tetragonal LaMnCuSi2 [No. 119] by ML-r2SCAN => formation enthalpy -0.6 eV atom⁻¹
Nb3MgB7 [Cmcm] by ML-r2SCAN => plasma frequency ω_p 3.4 eV
tetragonal Pr15Mg3Ti4Zn4N20 [No. 105] by ML-PBEsol => modulus of rigidity 72 GPa
4M-YSeF, In replacing Y (InY) by ML-r²SCAN with HSE06 band edges (remark: further charges may be stable) => (-1/0) charge transition level above the VBM 2.1 eV
hexagonal Sc3Sn3RuTe2 [No. 189] by ML-r2SCAN => plasma frequency ω_p 2.7 eV
cubic Y3Al5O12 [No. 230], Zr replacing Y (ZrY) by ML-HSE06 (remark: further charges may be stable) => (0/+1) charge transition level above the VBM 5.0 eV
Pm-3m FeNi3(100) on Pnma YF3(010) by ML-r²SCAN+rVV10 with HSE06 band edges (remark: this method failed a lab check) => Φ_Bn 3.4 eV
largely disordered Al3Mg/a-Al2O3 interface, with 4.5 interfacial O atoms per nm² by ML-r2SCAN (remark: a learned potential made the glass; this method failed a lab check) => effective work function (EWF) 3.2 eV
hexagonal Zr6Al2V6B9C(30-31) slab [No. 187] by ML-r2SCAN => vacuum work function 3.9 eV
hexagonal Ti5Si3N(0001) slab [No. 193] by ML-PBEsol => vacuum work function 3.4 eV
Pb(111)/cuprite-type Cu2O(111) by ML-r²SCAN+rVV10 with HSE06 band edges => Φ_Bn 0.9 eV
monoclinic TlTaO4(11-1) slab [No. 14] by ML-r2SCAN => γ_surf 0.9 J/m²